# Estimates from a network trained on simulations for known or invented materials (not simulated directly)

With ML-r2SCAN+rVV10 with HSE06 band edges, we obtain for cubic BeS (111)B covered by cubic BAs (111)B a barrier height for holes going from BAs to BeS of 2.6 eV.
Calculations on Li1 Pa1 S6 Sb2 (R3, rhombohedral) with ML-HSE06 yield an estimated electronic band gap of 2.1 eV.
Calculations on Br6 Hf1 Na1 Rb1 (P3̄1c, trigonal) with ML-r2SCAN+rVV10 yield an effective hole mass of 11 m0.
Calculations on bcc Mo (110) on top of rhombohedral YOF (0001) with ML-r2SCAN+rVV10 with HSE06 band edges (remark: this method failed a lab check) yield an n-type Schottky barrier of 2.5 eV.